{"formula": "fcc W", "case": "zirconium dissolved at low concentration", "xc": "ML-r2SCAN", "dissolution energy from the elemental solute [eV]": 0.24}
{"formula": "VNi6Si", "sg": "P4/mmm", "xc": "ML-r2SCAN", "bulk modulus [GPa]": 237}